# Properties predicted by machine learning for known or invented materials

With ML-r2SCAN, we obtain for Br2PtSn3 (Fmmm) a states at Fermi level with spin-orbit coupling of 0.24 per eV per atom.